Rough figures, taken from calculations and perturbed at random.

The table lists the approximate HSE06 binding energy (positive if they attract) (between neutral defects) for silicon replacing gallium neighboring silicon replacing gallium in 3C-GaP as 0.2 eV.
Approximate r2SCAN (Ansatz, on a learned potential's structure, mesh ang: 32) | the Si-decorated Rh Σ5(210) grain boundary (one Si atom in each of interstitial voids 1 and 2) | segregation energy per defect | -0.39 eV
For yttrium replacing germanium neighboring silicon replacing germanium in quartz-type GeO<sub>2</sub> (remark: Si_Ge–Y_Ge can rearrange into a lower defect), the transition level above valence band (0/-1) at the approximate PBE0 level of theory is 1.67 eV.
Note on F on O's site next to La on Zr's site in ZrSiO4 (I41/amd): binding energy (positive if they attract) (between neutral defects) with approximate HSE06 is 6.1 eV.
In this work, the transition level above valence band (+5/+4) for C on O's site next to F on O's site in α-Al2O3 (R-3c) (remark: C_O–F_O(+5) may not be converged; C_O–F_O(+4) may not be converged; the host may rearrange around C_O–F_O(+5)) at the approximate HSE06 level is 0.9 eV.
The approximate HSE06 functional places the metastable transition level above valence band (+1/0) for nitrogen replacing oxygen neighboring calcium replacing gallium in beta-Ga<sub>2</sub>O<sub>3</sub> (C2/m) (remark: Ca_Ga–N_O(+1) has rearranged away from the named sites; the host may rearrange around Ca_Ga–N_O(+1)) at 2.50 eV.
Approximate r2SCAN | phosphorus replacing silicon neighboring phosphorus replacing silicon in ZrSiO<sub>4</sub> (I4<sub>1</sub>/amd) (remark: some electrons of P_Si–P_Si(-4) may be the host's own; P_Si–P_Si(-4) may not be converged) | transition level above valence band (-2/-4) | 5.28 eV
